According to ML-r²SCAN, the (110) facet of CaSi6ON8 [Imm2, #44] (from the bulk band edges) has an ionization potential of 5.88 eV.

According to ML-r2SCAN on a learned potential's paths, Tb migration by the interstitial mechanism in TbCoO3 [Pnma] (charge: 1, path: the easiest) has an activation barrier for hopping of 1.97 eV.